Neural-network predictions for real and hypothetical materials.

ML-HSE06+D3 run on arsenic sulfoiodide (space group R3m) finished: low-frequency dielectric constant = 62.2
ML-r2SCAN and r2SCAN+rVV10 run on bismuth silver tin selenide (Bi3AgSnSe7) (space group P6_3) finished: low-frequency dielectric constant = 34.4
ML-r2SCAN and HSE06 run on barium mercury palladium fluoride (Ba2HgPd3F18) (space group R-3) finished: low-frequency dielectric constant = 7.1
ML-r2SCAN run on cesium holmium tungsten oxide (CsHoW2O8) (space group C2/c) finished: low-frequency dielectric constant = 13.2
ML-r2SCAN run on Cu6GeWS8 (space group P63mc) finished: low-frequency dielectric constant = 8.0
ML-PBEsol+U run on Ba2CuO2F2 (space group I4/mmm) finished: low-frequency dielectric constant = 14.3
ML-r2SCAN run on cesium yttrium fluoride (CsY6F19) (space group P2_1) finished: low-frequency dielectric constant = 9.9
ML-r2SCAN and r2SCAN+rVV10 run on In5As3S3 (space group Pmm2) finished: low-frequency dielectric constant = 12.4